Neural-network predictions for materials that may not exist:

[ML-r2SCAN+rVV10] Li2AgBr3 [Imm2]: electron effective mass m* = 0.4 m0
[ML-r2SCAN+rVV10] Ba6V2Te3Se9S2 [C2/m]: electron effective mass m* = 1.7 m0